Estimates for ideal, clean interfaces

We ran surrogate r2SCAN+rVV10 on P6222 TaGe2(10-11) on R-3m MgCN2(01-12) (remark: this method failed a lab check: work of separation) and found that its work of separation is 0.6 J/m².